Wherever a method is named below, the value is a machine-learned estimate of what it would give, not a calculation or measurement. Some random noise has been added.

The ML-r²SCAN data give the interface segregation energy for interstitial Mo at the interface between a-AlLaO₃ and Ge (100) (remark: an idealized interface; a learned potential made the glass) as -0.8 eV.
In the case of N at an interstitial site in the interfacial region of Nb/Ge (100) (remark: an idealized interface), the segregation energy (final minus initial energy as the dopant leaves the semiconductor interior for the best interface site) from ML-r²SCAN is about -4.2 eV.
Q: What is the ML-r²SCAN interfacial dopant segregation energy for the LaSi₂ (ThSi2 type)/SiGe (100) heterointerface hosting one Sc atom in an interstitial position (remark: an idealized interface)? A: -2.7 eV.
The ML-r²SCAN result for the bulk-to-interface segregation energy of an interstitial Ti atom at the interface of Si (100) with an overlayer of a-Sc₀.₈Y₀.₂O₁.₅ (remark: an idealized interface; a learned potential made the glass) is -0.6 eV.
According to ML-r²SCAN, the segregation energy (energy change on moving the dopant from inside the semiconductor to its most stable interface site) for a single Ag interstitial at the Si (110) face beneath a layer of YPt₂ (remark: an idealized interface) equals -2.0 eV.
The entry for a single Au interstitial at the junction of In (body-centred tetragonal) and SiGe (100) (remark: an idealized interface) records the ML-r²SCAN segregation energy (negative when the best interface site is more stable than a site inside the semiconductor) as -3.7 eV.
In the ML-r²SCAN description of a substitutional Bi atom at the interface of Si (110) with an overlayer of NbB₂ (AlB2 type) (remark: an idealized interface), the best-site segregation energy (interface minus semiconductor interior) is about -1.5 eV.
The segregation energy (final minus initial energy as the dopant leaves the semiconductor interior for the best interface site) obtained with ML-r²SCAN for an interface between Ni₂Ge and Ge (110) containing Zr at an interstitial site (remark: an idealized interface) is -2.5 eV.
Within ML-r²SCAN, the dopant segregation energy for an interstitial Mn atom in the interfacial region of RhO₂/Si (110) (remark: an idealized interface) comes to about -0.5 eV.
Evaluating the interfacial segregation energy for a single Mo interstitial at the interface between a-TiO₂ and Si (100) (remark: an idealized interface; a learned potential made the glass) with ML-r²SCAN gives -0.20 eV.
Evaluating the best-site segregation energy for the Al interstitial at the junction of Ni₂B and Si (100) (remark: an idealized interface) with ML-r²SCAN gives -1.7 eV.
The interfacial dopant segregation energy for the TaN (rock salt)/Si (111) heterointerface hosting Zr at an interstitial site (remark: an idealized interface), according to ML-r²SCAN, is about -2.21 eV.
When the Te-on-Si substitution at the interface of Si (111) with an overlayer of Pd₂Ge (remark: an idealized interface) is treated with ML-r²SCAN, the segregation energy (negative when the best interface site is more stable than a site inside the semiconductor) is about -1.1 eV.
